Neural-network predictions for possibly hypothetical materials:

| crystal | theory | remark | electron barrier from the first layer into the second [eV] |
|---|---|---|---|
| interface of In0.25Ga0.75As0.1875Sb0.8125 with In0.4375Ga0.5625As0.8125P0.1875, strained to In0.125Al0.875As (001) | ML-HSE06 + spin-orbit coupling | this method failed a lab check | -0.34 |